Estimates for ideal, clean interfaces

Within ML-estimated r2SCAN+rVV10, a film of Cu3VS4 (110) on Rh2O3 (100) is found to have a work of separation per unit area of 1.13 J/m².